Task: estimate the ML-r²SCAN+rVV10 result for NdUBr2 in C2, no. 5.
Answer: mean sound speed 1.7 km/s

Task: estimate the ML-r²SCAN result for Ti4In2Ga2Sn in P4mm, no. 99.
Answer: mean sound speed 3.2 km/s

Q: What does ML-r²SCAN give for Ta3Fe7AgPt in P3m1, no. 156?
A: The mean sound speed is 2.8 km/s.

Q: What does ML-r²SCAN+rVV10 give for ZnSnSb2 in I-42d, no. 122?
A: The mean sound speed is 2.4 km/s.

Q: What does ML-r²SCAN give for ordered Cd3In0.5Ga0.5 in Cmcm, no. 63?
A: The mean sound speed is 1.4 km/s.

Task: estimate the ML-r²SCAN+rVV10 result for La3YAg4C4 in C2/m.
Answer: mean sound speed 2.2 km/s

Task: estimate the ML-r²SCAN+rVV10 result for SrSnBi2 in R-3, no. 148.
Answer: mean sound speed 1.6 km/s

Task: estimate the ML-r²SCAN result for Ac6PPtSF3 in C2/m, no. 12.
Answer: mean sound speed 2.1 km/s

Q: What does ML-r²SCAN give for Nb2O2(Ge2O5)(GeO3)2 in Pc, no. 7?
A: The mean sound speed is 3.8 km/s.

Q: What does ML-r²SCAN give for Ba4Y2ZnTe3As in P-6m2, no. 187?
A: The mean sound speed is 2.1 km/s.

Q: What does ML-r²SCAN give for Sb2TiIr4Si3 in P-4m2, no. 115?
A: The mean sound speed is 2.7 km/s.

Task: estimate the ML-r²SCAN result for CoNi6Ga in P4/mmm.
Answer: mean sound speed 3.6 km/s

Task: estimate the ML-r²SCAN result for YNi5As in P4/mmm, no. 123.
Answer: mean sound speed 2.8 km/s

Task: estimate the ML-r²SCAN+U result for NiSiIrO6 in P-31c, no. 163.
Answer: mean sound speed 4.1 km/s

Task: estimate the ML-r²SCAN result for Mg3WO6 in R3, no. 146.
Answer: mean sound speed 4.3 km/s

Task: estimate the ML-r²SCAN result for Ba6Ca10CuMo2Ir3 in Pmmm.
Answer: mean sound speed 1.8 km/s